Output of a DFT surrogate for known or invented materials (not first-principles results).

[ML-PBEsol] trigonal Hf7Zn3C4H4 (space group #164): E_form = -0.7 eV/atom
[ML-r²SCAN] hexagonal CuHf4N2S (space group #187): E_form = -1.3 eV/atom
[ML-r²SCAN+rVV10] monoclinic K16Ge7AsSe8S16 (space group #8): E_form = -1.0 eV/atom
[ML-r²SCAN+rVV10] monoclinic C10H17N3O5Se (space group #4): E_form = -0.4 eV/atom